Machine-learning estimates, not calculations

1. cubic ZrMo$_2$(111) on top of cubic Fe(110): surrogate r2SCAN+rVV10 interface separation energy 5.2 J m-2
2. P6/mmm TiB2(10-11) on Pnma GdAlO3(001): surrogate r2SCAN+rVV10 (remark: this method failed a lab check: work of separation) interface separation energy 2.1 J m-2
3. monoclinic HfO$_2$(10$\bar{1}$) on top of tetragonal GeO$_2$(101): surrogate r2SCAN+rVV10 interface separation energy 1.8 J m-2
4. tetragonal BaNb$_7$O$_9$(001) on top of Pu2C3-type Y$_2$C$_3$(100): surrogate r2SCAN+rVV10 interface separation energy 1.8 J m-2
5. cubic TmAu(110) on top of perovskite Ti$_3$AlN(110): surrogate r2SCAN+rVV10 interface separation energy 3.1 J m-2
6. orthorhombic Ba$_2$PdF$_6$(100) on top of cubic TbNiSb(100): surrogate r2SCAN+rVV10 interface separation energy 1.7 J m-2
7. hexagonal Hf$_5$Si$_3$(0001) on top of rhombohedral RbHoO$_2$(10$\bar{1}$4): surrogate r2SCAN+rVV10 (remark: this method failed a lab check: work of separation) interface separation energy 1.7 J m-2
8. trigonal La$_2$O$_2$S(01$\bar{1}$1) on top of orthorhombic BaTiO$_3$(100): surrogate r2SCAN+rVV10 interface separation energy 1.6 J m-2
9. cubic RbCl(100) on top of rutile CoF$_2$(100): surrogate r2SCAN+rVV10 interface separation energy 0.4 J m-2
10. orthorhombic Nb$_2$C(100) on top of rhombohedral SmSI(0001): surrogate r2SCAN+rVV10 (remark: this method failed a lab check: work of separation) interface separation energy 1 J m-2
11. P3112 V6C5(0001) on R-3 MgTiO3(0001): surrogate r2SCAN+rVV10 (remark: this method failed a lab check: work of separation) interface separation energy 0.8 J m-2
12. cubic ErSb(100) on top of hexagonal Mg(10$\bar{1}$1): surrogate r2SCAN+rVV10 interface separation energy 1.2 J m-2
13. Sr(001)/Co2Si-structured Ni$_2$Si(210) stack: surrogate r2SCAN+rVV10 (remark: this method has passed no lab check, and failed one on pairs that react) work of interfacial separation per unit area 1.9 J m-2
14. P63/mmc AlTi4N3(0001) on Pnma Ir2Si(001): surrogate r2SCAN+rVV10 interface separation energy 5.5 J m-2
15. cubic LaPb$_3$(110) on top of cubic TiRu(110): surrogate r2SCAN+rVV10 interface separation energy 2.4 J m-2
16. cubic LaH$_2$(111) on top of hexagonal LiPd(10$\bar{1}$1): surrogate r2SCAN+rVV10 interface separation energy 1.7 J m-2
17. monoclinic Ni$_3$Sn$_4$(20$\bar{1}$) on top of cubic HfO$_2$(111): surrogate r2SCAN+rVV10 (remark: this method failed a lab check: work of separation) interface separation energy 0.6 J m-2
18. hexagonal Hf$_5$Al$_3$N(10$\bar{1}$0) on top of L12 NbIr$_3$(110): surrogate r2SCAN+rVV10 interface separation energy 5.3 J m-2
19. Pm-3m ScPt3(111) on P212121 ZnO2H2(010): surrogate r2SCAN+rVV10 (remark: this method failed a lab check: work of separation) interface separation energy 1.6 J m-2
20. cubic CoAl(100) on top of cubic InSb(100): surrogate r2SCAN+rVV10 (remark: this method failed a lab check: work of separation) interface separation energy 3.6 J m-2
21. tetragonal V$_8$N(110) on top of tetragonal TiAlN$_2$(110) [rock salt (100)]: surrogate r2SCAN+rVV10 interface separation energy 3.9 J m-2
22. Pd(001)/La-terminated X1 oxyorthosilicate-structured La$_2$SiO$_5$(010) stack: surrogate r2SCAN+rVV10 (remark: this method failed a lab check: a work of adhesion's change between two substrates) work of interfacial separation per unit area 1.1 J m-2
23. Ni(001)/C49-structured ZrSi$_2$(001) stack: surrogate r2SCAN+rVV10 (remark: this method has passed no lab check, and failed one on pairs that react) work of interfacial separation per unit area 4.4 J m-2
24. Ni(001)/orthorhombic perovskite-structured SrHfO$_3$(001) stack: surrogate r2SCAN+rVV10 (remark: this method failed a lab check: a work of adhesion's change between two substrates) work of interfacial separation per unit area 1.8 J m-2